# Output of a DFT surrogate for known or invented materials (not calculations)

When tetragonal Ce1 Ni8 Sb8 Tb3 in P4/mmm, tetragonal is calculated with ML-r2SCAN, the resistivity at 300 K is 44.6 μΩ cm.
When monoclinic Cu3 Pt4 Ti2 in C2/m, monoclinic is calculated with ML-r2SCAN, the resistivity at 300 K is 24.0 μΩ cm.
When rhombohedral B1 Be2 Sr1 in R3m, rhombohedral is calculated with ML-PBEsol, the resistivity at 300 K is 21.9 μΩ cm.
When MnBeSi in Pnma is calculated with ML-r2SCAN, the resistivity at 300 K is 52 μΩ cm.
We ran ML-r2SCAN on orthorhombic Mn1 Ni4 in Cmmm, orthorhombic and found that its resistivity at 300 K is 4.52 μΩ cm.
When orthorhombic As1 Bi2 Cs1 Sb1 in Pmmn, orthorhombic is calculated with ML-PBEsol, the resistivity at 300 K is 50 μΩ cm.
We ran ML-r2SCAN on orthorhombic Rh3 Sn2 Sr3 V4 in Cmcm, orthorhombic and found that its resistivity at 300 K is 129 μΩ cm.
We ran ML-PBEsol+SOC on ScZnGa in P-6m2 and found that its resistivity at 300 K is 22.1 μΩ cm.
We ran ML-r2SCAN on orthorhombic Ag1 Sr1 Zn2 in Cmcm, orthorhombic and found that its resistivity at 300 K is 22.0 μΩ cm.
When orthorhombic Ca1 Cu10 Sr1 in Pmmm, orthorhombic is calculated with ML-r2SCAN, the resistivity at 300 K is 7.9 μΩ cm.
When tetragonal Al4 Mo2 Sc1 in I4/mmm, tetragonal is calculated with ML-r2SCAN, the resistivity at 300 K is 24.5 μΩ cm.
When monoclinic Mo1 Ta3 W6 in P2<sub>1</sub>/m, monoclinic is calculated with ML-r2SCAN, the resistivity at 300 K is 6.5 μΩ cm.
We ran ML-r2SCAN on tetragonal Ga1 Ge1 Na1 in P4/nmm, tetragonal and found that its resistivity at 300 K is 64 μΩ cm.
We ran ML-r2SCAN on cubic Cu1 Y2 in Fm-3m, cubic and found that its resistivity at 300 K is 59 μΩ cm.
When cubic Ga1 Sb1 Ta6 in Pm-3, cubic is calculated with ML-r2SCAN, the resistivity at 300 K is 118 μΩ cm.
When tetragonal N12 Ti7 V6 in P4/nmm, tetragonal is calculated with ML-r2SCAN, the resistivity at 300 K is 51 μΩ cm.